Estimates for ideal, clean interfaces

formula & theory & remark & ideal work of separation (W_sep) [J/m²] \\
\hline
Pnnm FeAs2(010) on Pnma YCuS2(001) & ML-estimated r²SCAN+rVV10 & - & 0.42 \\
CsCl-type PrHg(100)/tetragonal Pb2ZrTiO6(110) [perovskite (100)] junction & ML-estimated r²SCAN+rVV10 & this method failed a lab check: work of separation & 1.98 \\
P4/mmm MnPd(110) on Fm-3m Pd(111) & ML-estimated r²SCAN+rVV10 & - & 3.86 \\
orthorhombic Ag2BaSnSe4(010)/hexagonal Na3P(0001) junction & ML-estimated r²SCAN+rVV10 & - & 0.37 \\